Machine-learning estimates, not calculations

1. ZnS (F-43m), Hf migration by the vacancy mechanism, zinc-blende, on Zn's site, paired with a vacancy of Zn, charge -1: surrogate r2SCAN migration barrier 1.61 eV
2. 4H-carborundum (P6₃mc, #186), interstitial Co (Coᵢ) diffusion, q = -1: surrogate r2SCAN migration barrier 1.92 eV
3. diamond-cubic elemental silicon (Fd3̄m, #227), interstitial Zr (Zrᵢ) diffusion, q = 0: estimated r2SCAN migration barrier 2.18 eV
4. ZrO2 (P21/c), Mo migration by the interstitial mechanism, monoclinic, charge +6: estimated r2SCAN migration barrier 2.23 eV
5. rutile tin(IV) oxide (P4₂/mnm, #136), vacancy-mediated As diffusion on the Sn sublattice, q = -3: ML-predicted r2SCAN migration barrier 2.61 eV
6. zinc-blende ZnSe (F4̄3m, #216), interstitial Si (Siᵢ) diffusion, q = +4: ML-predicted r2SCAN migration barrier 1.96 eV
7. diamond-cubic carbon (Fd3̄m, #227), interstitial Ba (Baᵢ) diffusion, q = +2: estimated HSE06 migration barrier 3.03 eV
8. rutile germanium(IV) oxide (P4₂/mnm, #136), interstitial Ga (Gaᵢ) diffusion, q = +3: surrogate HSE06 migration barrier 0.21 eV
9. CaF2 (Fm-3m), In migration by the interstitial mechanism, fluorite-type, charge +3: ML-estimated HSE06 migration barrier 2.28 eV
10. zinc-blende gallium(III) antimonide (F4̄3m, #216), vacancy-mediated Ca diffusion on the Ga sublattice, q = -2: ML-predicted r2SCAN migration barrier 2.05 eV
11. α-quartz silicon(IV) oxide (P3₂21, #154), interstitial F (Fᵢ) diffusion, q = +1: ML-HSE06 migration barrier 1.56 eV
12. BAs (F-43m), H migration by the interstitial mechanism, zinc-blende, charge -1: estimated HSE06 migration barrier 1.02 eV
13. ordered zinc-blende GaInAs₂ (P4̄m2, #115), interstitial Re (Reᵢ) diffusion, q = +2: ML-predicted r2SCAN migration barrier 0.93 eV
14. bcc wolfram (Im3̄m, #229), vacancy-mediated P diffusion on the W sublattice: ML-r2SCAN migration barrier 1.95 eV
15. Cu2O (Pn-3m), C migration by the interstitial mechanism, cuprite, charge +2: ML-r2SCAN migration barrier 0.93 eV
16. zinc-blende cadmium(II) telluride (F4̄3m, #216), interstitial Pd (Pdᵢ) diffusion, q = +1: estimated r2SCAN migration barrier 0.36 eV